Estimates from a network trained on simulations for materials that may not exist:

* CdSiAsP [I212121], interstitial H: ML-r²SCAN with HSE06 band edges (remark: further charges may be stable) trap level Et − Ev (0/+) 1.27 eV
* CaPtAl [Pmm2]: ML-DFT (r2SCAN) shear modulus of elasticity 30.9 GPa
* CdTe(110) covered by ZrSe3(001): ML-r²SCAN+rVV10 (remark: this method failed a lab check) W_sep 0.21 J/m²
* Pb(110)/1L InSe junction: ML-r²SCAN+rVV10 with HSE06 band edges (remark: this method failed a lab check) n-type SBH 0.13 eV
* SrPd2Zn4 [Pnma], Pd–Sr antisite pair, charge: 0: ML-DFT (r2SCAN) site-exchange energy for two neighboring atoms 2.28 eV
* Ga2GeTe(112) surface [P-4m2]: ML-DFT (r2SCAN) E_surf 0.61 J/m²
* Al0.5Ga0.5Sb/ZnTe interface, (110) orientation, at the in-plane lattice constant of AlAs0.125Sb0.875: ML-HSE06 + spin-orbit coupling (remark: this method failed a lab check) valence band offset ΔEv (positive if lower in ZnTe) 0.63 eV
* β-Al0.75In0.5Ga0.75O3/β-Al1.5In0.5O3 on β-Ga2O3(010): an ML model of a dielectric-dependent hybrid + spin-orbit coupling (remark: this method failed a lab check) conduction band offset ΔEc (positive if lower in β-Al0.75In0.5Ga0.75O3) 0.88 eV
* SrSnO3/La0.5Bi0.5ScO3 on BaTiO3(001): an ML model of a dielectric-dependent hybrid + spin-orbit coupling (remark: this method failed a lab check) conduction band offset ΔEc (positive if lower in SrSnO3) 0.89 eV
* Te6As8Se3S3 [P-1]: ML-r²SCAN+D4 shear modulus of elasticity 13.3 GPa
* ZnAs2F8 [C2/c]: ML-r²SCAN+U bulk modulus B0 17.6 GPa
* AgVSO6(0001) surface [P312], from the bulk band edges: ML-DFT (r2SCAN) IP 5.27 eV
* HfMn5Zn2(01-18) surface [R-3m]: ML-DFT (r2SCAN) E_surf 1.69 J/m²
* a-Si0.43Zn0.32Ga0.25O1.555: ML-r²SCAN+rVV10 (remark: a learned potential made the glass) gravimetric density 3.75 g cm⁻³
* a-B44N30O10Si16 (density 2.915 g/cm³): ML-r²SCAN+rVV10 (remark: a learned potential made the glass) Young modulus 304 GPa
* FePtInO5 [Cc]: ML-r²SCAN+U electron band mass 2.9 m₀
* La0.5Y0.5Al0.5In0.5O3/K0.5Ag0.5Ta0.75Sb0.25O3 on LSAT(001): an ML model of a dielectric-dependent hybrid + spin-orbit coupling (remark: this method failed a lab check) valence band offset ΔEv (positive if lower in K0.5Ag0.5Ta0.75Sb0.25O3) -0.38 eV
* F-43m Li2AgSb(100) on Pm-3m BaSnO3(100): ML-r²SCAN+rVV10 (remark: this method failed a lab check) W_sep 1.72 J/m²
* melilite-type Ba2ZnGe2O7, substitutional Al on the Zn site: ML-r²SCAN with HSE06 band edges (remark: further charges may be stable) trap level Et − Ev (0/+) 4.75 eV
* Hf10Mn5In10Rh [P4mm]: ML-DFT (r2SCAN) ħω_p 2.67 eV
* FeTa7(111) surface [Im-3m]: ML-DFT (r2SCAN) E_surf 2.80 J/m²
* TiPtSn(110) contacted by Fe4N(110): ML-r²SCAN+rVV10 with HSE06 band edges (remark: this method failed a lab check) n-type SBH 0.78 eV
* a-Ga0.4Zn0.29Zr0.16In0.15O1.435: ML-r²SCAN+rVV10 (remark: a learned potential made the glass) formation energy relative to the pure elements -2.17 eV atom⁻¹
* a-Ta0.66Ti0.22Nb0.12O2.39: ML-DFT (r2SCAN) (remark: a learned potential made the glass) static dielectric constant ε0 21.5